A machine-learned model estimated all of the following values to approximate the stated functional; they are not calculations or measurements. Some random noise has been added.

The table lists the ML-estimated r2SCAN relaxed work of separation (cost per unit area of detaching the film, with the impurity on the more favourable face) for the In(101)-on-tetragonal zirconia-type HfO2(101) interface carrying Mg at an areal density of 9.8 nm^-2 (remark: not checked against measurements) as about 1.0 J/m².
ML-estimated r2SCAN+rVV10 relaxed adhesion energy (work per area to split the interface, minimized over which surface keeps the impurity) for a layer of CuPd(110) on a substrate of monoclinic tungsten trioxide-type WO3(010) with 5.4 atoms of C per square nanometre sandwiched between them (remark: this method failed a lab check: a work of adhesion's change between two substrates): 0.86 J/m2.
If you need the impurity-modified work of separation for TiN(001) on ζ-Fe2N-type Mo2C(111) with F at a dose of 6.1e14 cm^-2 between them (remark: this method has passed no lab check, and failed one on pairs that react), ML-estimated r2SCAN+rVV10 gives 1.3 J/m2.
[ML-estimated r2SCAN+rVV10] The relaxed work of separation (cost per unit area of detaching the film, with the impurity on the more favourable face) for ZrO2(-111) (baddeleyite structure) coated with Ru(0001), with 11.3 atoms/nm² of F at the boundary (remark: this method failed a lab check: a work of adhesion's change between two substrates) is about 1.6 J/m2.
Going by ML-estimated r2SCAN+rVV10, the relaxed film-substrate work of separation for the interface between Pt(111) and LiNbO3(11-20) (lithium niobate structure) containing an amount of H equivalent to 0.67 ML (remark: this method failed a lab check: a work of adhesion's change between two substrates) should be 0.6 J/m².
Note on TiN(001) deposited over H at 2/3 monolayer coverage on polar orthorhombic hafnia-type ZrO2(100) (remark: not checked against measurements): work of adhesion (energy per area to part the interface into relaxed surfaces, leaving the impurity where the energy is lower) with ML-estimated r2SCAN is 0.1 J/m2.
Using ML-estimated r2SCAN+rVV10, we find that the relaxed adhesion energy (work per area to split the interface, minimized over which surface keeps the impurity) for the Nb(110)/MgO(001) (rock salt structure) interface with S impurities at 2.8e14 cm⁻² (remark: this method failed a lab check: a work of adhesion's change between two substrates) is about 0.6 J/m².
Note on the In(101)/δ-MoN-type MoN(0001) boundary decorated with C at an areal density of 7.0 nm^-2 (remark: this method has passed no lab check, and failed one on pairs that react): interfacial work of separation (both surfaces relaxed, impurity retained by the one that binds it more strongly) with ML-estimated r2SCAN+rVV10 is 1.3 J/m2.
The ML-estimated r2SCAN+rVV10 number for the relaxed separation work of the interface between Pb(111) and Si-ended caesium chloride-type RuSi(111) containing Cl at 4.9 atoms per nm² (remark: this method has passed no lab check, and failed one on pairs that react) is 0.42 J/m².
In the ML-estimated r2SCAN+rVV10 description of the Ir(001)/Li2SiO3(100) (lithium metasilicate structure) stack with a sheet density of 1.4e15 Zr atoms per cm² between the layers (remark: this method failed a lab check: a work of adhesion's change between two substrates), the relaxed film-substrate work of separation is 1.3 J/m².
